According to ML-r2SCAN+rVV10, YBiTe5Pb2 (P1) has a predicted energy gap of 1.0 eV.
According to ML-r2SCAN, cubic TaCoRu2 (Fm-3m) has a predicted energy gap of 0.0 eV.